All results below come from a machine-learned surrogate that estimates what the named method would give; none is a calculation or measurement. Some random noise has been added.

Density functional theory with estimated DFT-r2SCAN puts the best-site segregation energy for the Zr interstitial where dinickel germanide (Co2Si type) meets silicon(110) (remark: an idealized interface) at about -2.3 eV.
Estimated DFT-r2SCAN puts the interface segregation energy (referenced to the dopant inside the semiconductor, negative if the best interface site attracts it) for YGe on silicon(110) with a single P atom replacing Si at the interface (remark: an idealized interface) at -1.1 eV.
Evaluating the binding energy of the complex (neutral defects, positive means attraction) for the H–Li complex (H_i–Li_Ge) in germanium with estimated DFT-HSE06 gives 2.0 eV.
Using estimated DFT-HSE06, we find that the pair binding energy (neutral pair from neutral constituents, positive = bound) for the vacancy-manganese pair (VSi–MnSi) in β-silicon nitride is 2.7 eV.
The predicted interfacial segregation energy (energy at the preferred interface site, taking the semiconductor interior as zero) for the Na interstitial at the junction of a-Sc0.8Y0.2O1.5 and silicon(001) (remark: an idealized interface; a learned potential made the glass), using estimated DFT-r2SCAN, is about -3.3 eV.
For the interfacial segregation energy of a single Nb interstitial at the SiGe(001) face beneath a layer of osmium (remark: an idealized interface), estimated DFT-r2SCAN yields -2.1 eV.
Density functional theory with estimated DFT-r2SCAN puts the interfacial segregation energy for Zr at an interstitial site sitting between the titanium diboride (AlB2 type) film and the silicon(111) surface (remark: an idealized interface) at -1.9 eV.
The pairing energy (isolated defects minus complex) for neutral pair from neutral constituents obtained with estimated DFT-HSE06 for a pair made of a substitutional O atom and an interstitial Mo atom (O_Ge–Moᵢ) in diamond-cubic Ge (Fd3̄m, No. 227) is 2.30 eV.
In estimated DFT-HSE06, the binding energy (positive if they attract) (between neutral defects) associated with a pair made of Ru incorporated on the B sublattice and Bi incorporated on the N sublattice in zinc-blende BN is about 1.3 eV.
If estimated DFT-r2SCAN is used for a single P atom replacing Ge at the interface between dinickel silicide (Co2Si type) and germanium(111) (remark: an idealized interface), the resulting interface segregation energy (lowest-energy interface site minus semiconductor bulk site) is -1.1 eV.
The estimated DFT-HSE06 prediction for the binding energy (positive if they attract) (between neutral defects) of the complex formed by F substituting for Si and Br substituting for Si in zinc-blende GeSi (atomically ordered alloy) is 2.06 eV.
System: a complex of an arsenic substitutional and a vanadium substitutional in Si; functional: estimated DFT-HSE06; E_bind (neutral pair from neutral constituents, positive if bound): 1.24 eV.
Here the total binding energy (energy released on assembling the neutral cluster from isolated neutral defects) for the vacancy-centred Bi3CV cluster in diamond cubic silicon is given by estimated DFT-HSE06 as about 5.7 eV.
The table lists the estimated DFT-HSE06 binding energy Eb (neutral defects, energy cost of separating the pair) for Cd on Ge's site next to interstitial Zr in rutile GeO2 (P42/mnm) as 5.9 eV.
The estimated DFT-r2SCAN number for the segregation energy per atom (most stable interface position minus a position inside the semiconductor) of one Sc atom in an interstitial position at the junction of BaSi6 (relaxed from COD 8103027) and silicon(001) (remark: an idealized interface) is about -1.37 eV.
For the association energy (positive if bound) for neutral pair from neutral constituents for interstitial Al next to interstitial B in beta-Si3N4 (P63/m), the estimated DFT-HSE06 value is 2.7 eV.
The interface segregation energy for the Zn_i defect sitting between the titanium digermanide film and the silicon(111) surface (remark: an idealized interface), according to estimated DFT-r2SCAN, is about -2.4 eV.
For a system consisting of Cr at an interstitial site in the interfacial region of Nb3Rh/silicon(001) (remark: an idealized interface), the estimated DFT-r2SCAN segregation energy per atom (most stable interface position minus a position inside the semiconductor) is about -1.7 eV.
